A fitted model's guesses.

[ML-r2SCAN meta-GGA] sodium niobium telluride (NaNb2Te4) (#156), neutral tellurium vacancy, Te-rich: formation energy E_f = 2.4 eV
[ML-r2SCAN+rVV10] Pb18F12N4O4 (P-1): electron band mass = 0.6 m_0
[ML-r2SCAN+rVV10] La5Ge4Se (#71): G = 32 GPa
[ML-DD-RSH-CAM] Zr2SeS3 (C2/m), interstitial Bi (remark: further charges may be stable): (+1/0) level relative to the valence band maximum = 1.4 eV
[ML-r2SCAN meta-GGA] amorphous Ni-Fe-Si (35 at.% Fe and 23 at.% Si, balance Ni) (remark: a learned potential made the glass; the modulus is about 15% above a fully relaxed glass's): E = 144 GPa
[ML-r2SCAN meta-GGA] intermetallic CaRhCuAl (#160): predicted band-gap energy = 0.0 eV
[ML-r2SCAN+rVV10] amorphous Se-As-Ge-Te (21 at.% As, 20 at.% Ge and 7 at.% Te, balance Se) (remark: a learned potential made the glass): formation energy per atom = -0.1 eV atom⁻¹
[ML-r2SCAN+rVV10] Al(111) deposited on VN(001) (remark: this method failed a lab check): ideal work of separation = 1.4 J/m2
[ML-r2SCAN meta-GGA] LiIrZnH6 (F-43m): electron band mass = 0.5 m_0
[ML-HSE06 hybrid DFT] Ba6Zn3TeSe10 (#2): ion-clamped dielectric constant = 5.9
[ML-r2SCAN meta-GGA] Si(001) contacted by WN, with interfacial Mo: interfacial energy σ = -1.2 J/m2
[ML-r2SCAN meta-GGA] amorphous Mg46Zr43Fe11 oxide (remark: a learned potential made the glass): dielectric constant κ (static) = 18